Machine-learning estimates, not calculations

Task: estimate the estimated hybrid DFT (HSE06) result for the La_Hf–Va_Hf complex in monoclinic hafnium dioxide.
Answer: pairing energy for La_Hf^{-} + Va_Hf^{2-} ⇌ (La_Hf–Va_Hf)^{3-} (energy released on pairing) 0.77 eV

Q: What does ML-hybrid DFT (HSE06) give for the Mn_Zr–W_Si complex in zircon-type ZrSiO4 (remark: shallow levels aren't counted)?
A: The acceptor level (-/0) above Ev is 3.82 eV.

Q: What does ML-hybrid DFT (HSE06) give for Fe on Ge's site next to Fe on Ge's site in rutile GeO2 (space group P42/mnm) (remark: shallow levels aren't counted)?
A: The acceptor level (-/0) above Ev is 1.5 eV.

Q: What does estimated hybrid DFT (HSE06) give for the Be_In–Mn_i complex in ZB indium(III) phosphide?
A: The pairing energy for neutral pair from neutral constituents (energy released on pairing) is 1.72 eV.

Task: estimate the ML-hybrid DFT (HSE06) result for the N_O–O_i complex in β-gallia (space group C2/m).
Answer: pairing energy for N_O^{2+} + O_i^{+} ⇌ (N_O–O_i)^{3+} (energy released on pairing) 1.64 eV

Task: estimate the estimated DFT (r2SCAN) result for Ga migration by the vacancy mechanism in ZrO2 (space group P21/c) (monoclinic, on O's site, paired with a vacancy of O, charge -1).
Answer: migration barrier 2.88 eV

Q: What does ML-estimated hybrid DFT (HSE06) give for the Mg_Ga–In_i complex in CuAu-I ordered InGaAs2 (atomically ordered alloy)?
A: The pairing energy for Mg_Ga^{-} + In_i^{+} ⇌ (Mg_Ga–In_i)^{0} (energy released on pairing) is 0.63 eV.

Q: What does ML-predicted hybrid DFT (HSE06) give for the Br_Te–Va_Zn complex in sphalerite zinc telluride?
A: The pairing energy for Br_Te^{+} + Va_Zn^{0} ⇌ (Br_Te–Va_Zn)^{+} (energy released on pairing) is 0.63 eV.